Estimated by a model fitted to DFT

FePt(101) [P4/mmm] on top of ZrB<sub>12</sub>(111) [Fm-3m]; ML-estimated r²SCAN+rVV10; work of interfacial separation 4.69 J/m^2
BaSrTi<sub>2</sub>O<sub>6</sub>(110) [I4mm] [perovskite (100)] on top of ZnSe(100) [F-43m]; ML-estimated r²SCAN+rVV10; work of interfacial separation 1.14 J/m^2
Fm-3m TiC(100) on Fm-3m Th(111); ML-estimated r²SCAN+rVV10; work of interfacial separation 2.86 J/m^2
interface between CoAl(110) and NbB(111) (CrB structure); ML-estimated r²SCAN+rVV10 (remark: this method has passed no lab check, and failed one on pairs that react); work of separation (WoS) 4.09 J/m^2
Fm-3m CaO(100) on I4/mmm Sr3Ti2O7(001); ML-estimated r²SCAN+rVV10; work of interfacial separation 0.63 J/m^2
Mo<sub>3</sub>Ge(110) [Pm-3n] on top of Cs<sub>2</sub>SnCl<sub>6</sub>(110) [Fm-3m]; ML-estimated r²SCAN+rVV10 (remark: this method failed a lab check: work of separation); work of interfacial separation 1.41 J/m^2
V<sub>3</sub>Sn(111) [Pm-3n] on top of Ir(111) [Fm-3m]; ML-estimated r²SCAN+rVV10; work of interfacial separation 5.39 J/m^2
BiVO<sub>4</sub>(010) [Pbcn] on top of NaF(100) [Fm-3m]; ML-estimated r²SCAN+rVV10; work of interfacial separation 0.34 J/m^2
GaP(110) [F-43m] on top of TiNb<sub>3</sub>O<sub>6</sub>(10-11) [R-3]; ML-estimated r²SCAN+rVV10; work of interfacial separation 0.87 J/m^2
BP(110) [F-43m] on top of Ba<sub>3</sub>V<sub>2</sub>O<sub>8</sub>(01-12) [R-3m]; ML-estimated r²SCAN+rVV10; work of interfacial separation 0.93 J/m^2
PrMg(100) [Pm-3m] on top of Cu<sub>3</sub>Au(110) [Pm-3m]; ML-estimated r²SCAN+rVV10; work of interfacial separation 2.68 J/m^2
P63/mmc Dy(0001) on F-43m BP(111)B; ML-estimated r²SCAN+rVV10 (remark: this method failed a lab check: work of separation); work of interfacial separation 3.64 J/m^2
interface between Ni(001) and SrMoO<sub>3</sub>(110) (cubic perovskite structure); ML-estimated r²SCAN+rVV10 (remark: this method has passed no lab check, and failed one on pairs that react); work of separation (WoS) 2.27 J/m^2
PrBr<sub>3</sub>(10-10) [P6<sub>3</sub>/m] on top of Te<sub>4</sub>O<sub>9</sub>(0001) [R-3]; ML-estimated r²SCAN+rVV10; work of interfacial separation 0.22 J/m^2
YAg(110) [Pm-3m] on top of TiC(100) [Fm-3m]; ML-estimated r²SCAN+rVV10; work of interfacial separation 2.42 J/m^2
VNi<sub>3</sub>(112) [I4/mmm] on top of AlN(10-10) [P6<sub>3</sub>mc]; ML-estimated r²SCAN+rVV10 (remark: this method failed a lab check: work of separation); work of interfacial separation 3.17 J/m^2
Fd-3m LaRh2(100) on Pnma YScO3(100); ML-estimated r²SCAN+rVV10 (remark: this method failed a lab check: work of separation); work of interfacial separation 1.66 J/m^2
PtGeSe(010) [Pca2<sub>1</sub>] on top of ZrO<sub>2</sub>(110) [Fm-3m]; ML-estimated r²SCAN+rVV10; work of interfacial separation 0.53 J/m^2
TiAl(110) [P4/mmm] on top of ScSi(001) [Cmcm]; ML-estimated r²SCAN+rVV10; work of interfacial separation 2.39 J/m^2
NbGe<sub>2</sub>(10-11) [P6<sub>2</sub>22] on top of ScTe(10-10) [P6<sub>3</sub>/mmc]; ML-estimated r²SCAN+rVV10; work of interfacial separation 1 J/m^2
NiSb(0001) [P6<sub>3</sub>/mmc] on top of ZnS(111)A [F-43m]; ML-estimated r²SCAN+rVV10 (remark: this method failed a lab check: work of separation); work of interfacial separation 2.12 J/m^2
Mo<sub>2</sub>C(111) [Pbcn] on top of ScNbO<sub>4</sub>(11-1) [P2/c]; ML-estimated r²SCAN+rVV10 (remark: this method failed a lab check: work of separation); work of interfacial separation 2.2 J/m^2
ScNi<sub>2</sub>(110) [Fd-3m] on top of Nb<sub>4</sub>O<sub>5</sub>(100) [P4<sub>2</sub>/nmc]; ML-estimated r²SCAN+rVV10; work of interfacial separation 4.23 J/m^2
YGe(111) [Cmcm] on top of LuS(100) [Fm-3m]; ML-estimated r²SCAN+rVV10; work of interfacial separation 1.13 J/m^2
Bi(0001) [R-3m] on top of NiSi<sub>2</sub>(110) [Fm-3m]; ML-estimated r²SCAN+rVV10; work of interfacial separation 0.65 J/m^2
Zr<sub>2</sub>Si(101) [I4/mcm] on top of ZnAl<sub>2</sub>Se<sub>4</sub>(100) [I-4]; ML-estimated r²SCAN+rVV10 (remark: this method failed a lab check: work of separation); work of interfacial separation 1.43 J/m^2
R-3m Y2C(10-14) on Cmcm ScGe2(010); ML-estimated r²SCAN+rVV10; work of interfacial separation 3.1 J/m^2
Pt<sub>2</sub>Si<sub>3</sub>(0001) [P6<sub>3</sub>/mmc] on top of CoGe<sub>2</sub>(111) [Cmce]; ML-estimated r²SCAN+rVV10; work of interfacial separation 2.04 J/m^2
TaN(10-10) [P-6m2] on top of AlSb(111)B [F-43m]; ML-estimated r²SCAN+rVV10 (remark: this method failed a lab check: work of separation); work of interfacial separation 0.86 J/m^2
I4/mcm W2B(101) on Fm-3m BaF2(110); ML-estimated r²SCAN+rVV10 (remark: this method failed a lab check: work of separation); work of interfacial separation 0.95 J/m^2
YbSi<sub>2</sub>(10-11) [P6/mmm] on top of MoTe<sub>2</sub>(0001) [P6<sub>3</sub>/mmc]; ML-estimated r²SCAN+rVV10 (remark: this method failed a lab check: work of separation); work of interfacial separation 0.51 J/m^2
LaInO<sub>3</sub>(001) [Pnma] on top of SrZrO<sub>3</sub>(110) [Pm-3m]; ML-estimated r²SCAN+rVV10; work of interfacial separation 2.98 J/m^2